crystal	symmetry	system	theory	remark	result
Sr$_2$ZrGeO$_6$	#87	interstitial H	an ML model of the study of a defect (r2SCAN, against HSE06's band edges)	further charges may be stable	mid-gap defect formation energy in the most favourable chemical-potential limit 1.6 eV
CdZnSi$_2$P$_4$	#82	-	ML-r2SCAN	without LO-TO splitting	highest Γ-point phonon frequency 485 1/cm
melt-quenched amorphous niobium-germanium-arsenic-selenium (19 at.% Nb, 29 at.% Ge, 30 at.% As and 22 at.% Se)	-	-	ML-r2SCAN+rVV10	a learned potential made the glass	energy of formation ΔE$_f$ -0.2 eV per atom
YAuOSe	#4	-	ML-r2SCAN	-	CBM effective mass 0.9 m_0
Ce (001) coating on Li$_2$O (110) (antifluorite structure)	-	-	ML-r2SCAN+rVV10	this method failed a lab check	work of separation 1.3 J/m2
Ce$_3$InS$_6$	#18	-	ML-r2SCAN+rVV10	-	predicted VBM–CBM gap 0.2 eV
1L-MoSSe (Se side down) contacted by TaC (100)	-	-	ML-r2SCAN+rVV10 with HSE06 band edges	this method failed a lab check	Schottky barrier Φ$_n$ 0.4 eV
largely disordered LaY/amorphous HfO$_2$ interface	-	-	ML-r2SCAN	a learned potential made the glass	unrelaxed work of separation 3.9 J/m2
melt-quenched amorphous Hf$_{23.7}$Zr$_{13.9}$O$_{36.8}$N$_{25.6}$	-	-	ML-r2SCAN	a learned potential made the glass	DC dielectric constant 26
CaNb$_2$O$_4$	#57	-	ML-r2SCAN	-	static dielectric constant 12
LaMoO$_4$Cl	#12	-	ML-HSE06	-	predicted VBM–CBM gap 4.0 eV
crystalline VNbC$_2$/amorphous ZrO$_2$ interface	-	-	ML-r2SCAN	a learned potential made the glass; this method failed a lab check	EWF 4.2 eV
Na$_2$Mg$_3$Br$_8$	#166	-	ML-r2SCAN	-	formation energy -1.7 eV per atom
Ca$_2$YAgF$_8$	#139	-	ML-r2SCAN	without LO-TO splitting	highest Γ-point phonon frequency 433 1/cm
Ca2Hf3ThTa2O12	Cm	-	ML-r2SCAN	without LO-TO splitting	highest Γ-point phonon frequency 739 1/cm
As$_2$Te$_3$ (001) [C2/m]/Si$_3$Ge (210) [P$\bar{4}$m2] [diamond structure (310)]	-	-	ML-r2SCAN+rVV10	this method failed a lab check	work of separation 1.2 J/m2
BeTe$_2$	#58	(120) face	an ML model of the study of adsorption in HSE06+D4 (starting from r2SCAN's structures)	-	energy change on hydrogen adsorption using the HSE06 hybrid functional with Grimme's D4 dispersion 0.5 eV
Tl in W at 550 K	-	-	ML-r2SCAN	-	free energy of grain boundary segregation -1.9 eV
melt-quenched amorphous Si$_{19.1}$Sr$_{10.5}$Ti$_{4.5}$Al$_{3.4}$O$_{62.6}$	-	-	ML-r2SCAN	a learned potential made the glass	per-atom formation energy -3.1 eV per atom
SrSe (100) [Fm$\bar{3}$m]/MgF$_2$ (110) [P4$_2$/mnm]	-	-	ML-r2SCAN+rVV10	this method failed a lab check	work of separation 0.5 J/m2
RbNdS$_2$ (10$\bar{1}$4) [R$\bar{3}$m]/BaSiF$_6$ (11$\bar{2}$0) [R$\bar{3}$m]	-	-	ML-r2SCAN+rVV10	this method failed a lab check	work of separation 0.4 J/m2
melt-quenched amorphous Lu$_{30.3}$Zr$_{5.8}$Si$_{2.3}$O$_{61.6}$	-	-	ML-r2SCAN with HSE06's shift	a learned potential made the glass; this method failed a lab check	predicted Tauc optical gap 5.3 eV
Pnma ZrPtGe(001) on I4/mmm Ca4P2O(101)	-	-	ML-r2SCAN+rVV10	this method failed a lab check	work of separation 1.8 J/m2
crystalline Tl/amorphous Al$_2$O$_3$ interface, interfacial oxygen 7 nm⁻²	-	-	ML-r2SCAN	a learned potential made the glass	unrelaxed work of separation 2.2 J/m2
MgCdS$_2$	#160	(11$\bar{2}$0) face, from the bulk band edges	ML-HSE06	-	ionization potential (IP) 6.8 eV
VCrSeO$_6$	#18	(001) face	ML-r2SCAN+U+rVV10	-	ionization potential (IP) 7.4 eV
amorphous Si57Ga43 oxynitride with 45% N	-	-	ML-r2SCAN with HSE06's shift	a learned potential made the glass; this method failed a lab check	predicted Tauc optical gap 4.1 eV
junction between β-(Al$_{0.75}$In$_{0.25}$)$_2$O$_3$ and β-In$_2$O$_3$ grown on β-Al$_{1.5}$Ga$_{0.5}$O$_3$(010)	-	-	an ML model of a dielectric-dependent hybrid + spin-orbit coupling	this method failed a lab check	conduction band step from β-Al$_{1.5}$In$_{0.5}$O$_3$ to β-In$_2$O$_3$ -2.3 eV
K$_2$Rb$_2$Mg$_4$CdO$_7$	#87	-	ML-HSE06	-	predicted VBM–CBM gap 3.9 eV
Ti3Sr on amorphous HfSiO4	-	-	ML-r2SCAN	a learned potential made the glass	unrelaxed work of separation 2.4 J/m2
CrO$_2$ (101) [P4$_2$/mnm]/BaZnOS (010) [Cmcm] interface	-	-	ML-r2SCAN+rVV10 with HSE06 band edges	this method failed a lab check	Schottky barrier Φ$_n$ 2.5 eV
PbClF (001) [P4/nmm] on SiO$_2$ (01$\bar{1}$1) [P3$_2$21]	-	-	ML-r2SCAN+rVV10 with HSE06 band edges	-	valence band step from SiO$_2$ to PbClF 1.3 eV